Estimated by a model fitted to DFT

With ML-predicted hybrid DFT (HSE06), we obtain for the complex formed by the N interstitial and the O vacancy (Nᵢ–V(O)) in α-quartz silicon(IV) oxide a binding energy (positive if they attract) (between neutral defects) of 2.31 eV. Calculations on the complex formed by the Fe interstitial and the C interstitial (Feᵢ–Cᵢ) in diamond cubic elemental silicon (Fd3̄m) with surrogate hybrid DFT (HSE06) (remark: shallow levels aren't counted) yield a transition level above valence band (+1/0) of 0.33 eV. Calculations on the complex formed by a Sn-on-Zn substitution and a Hf-on-Zn substitution (Sn(Zn)–Hf(Zn)) in wurtzite zinc monoxide with estimated hybrid DFT (HSE06) yield a binding energy (positive if they attract) (Hf_Zn(+2) + Sn_Zn(+1) + e⁻ → Hf_Zn–Sn_Zn(+2)) of 0.03 eV. With ML-estimated hybrid DFT (HSE06), we obtain for the complex formed by a Nb-on-Zn substitution and an Al-on-In substitution (Nb(Zn)–Al(In)) in InGaZnO₄ (indium gallium zinc oxide) (P2/m) (ordered mixed crystal) a binding energy (positive if they attract) (between neutral defects) of 0.08 eV. Calculations on the complex formed by the Be interstitial and a C-on-O substitution (Beᵢ–C(O)) in rutile titanium(IV) oxide (P4₂/mnm) with ML-estimated hybrid DFT (HSE06) yield a binding energy (positive if they attract) (C_O(+6) + Be_i(+2) → C_O–Be_i(+8)) of -0.26 eV. With ML-predicted hybrid DFT (HSE06), we obtain for the complex formed by a Nb-on-Al substitution and a B-on-Al substitution (Nb(Al)–B(Al)) in theta-aluminum(III) oxide (remark: shallow levels aren't counted) a transition level below conduction band (0/-1) of 0.47 eV. Calculations on Ba on Zr's site next to interstitial C in monoclinic ZrO2 (P21/c) with surrogate hybrid DFT (HSE06) (remark: shallow levels aren't counted) yield a transition level above valence band (-1/-2) of 3.47 eV. With estimated hybrid DFT (HSE06), we obtain for the complex formed by the Li interstitial and the Cr interstitial (Liᵢ–Crᵢ) in monoclinic hafnium(IV) oxide a binding energy (positive if they attract) (Cr_i(-1) + Li_i(+1) → Cr_i–Li_i(0)) of 0.56 eV. Calculations on the complex formed by a Ti-on-Ga substitution and a Ca-on-Ga substitution (Ti(Ga)–Ca(Ga)) in cubic gallium monoarsenide with ML-estimated hybrid DFT (HSE06) (remark: shallow levels aren't counted) yield a transition level above valence band (0/-1) of 1.02 eV. With estimated DFT (r2SCAN), we obtain for vacancy-mediated Cd diffusion on the Si sublattice in 4H-carborundum (P6₃mc) (q = 0) a migration barrier of 5.13 eV. With ML-predicted hybrid DFT (HSE06), we obtain for the complex formed by a Te-on-O substitution and a Lu-on-Zr substitution (Te(O)–Lu(Zr)) in ZrSiO₄ (zirconium(IV) silicate) (I4₁/amd) a binding energy (positive if they attract) (Lu_Zr(-1) + Te_O(0) → Lu_Zr–Te_O(-1)) of 0.2 eV. Calculations on Mo on Ga's site next to W on Ga's site in wurtzite GaN (P63mc) with surrogate hybrid DFT (HSE06) yield a binding energy (positive if they attract) (Mo_Ga(+2) + W_Ga(+3) → Mo_Ga–W_Ga(+5)) of -2.35 eV.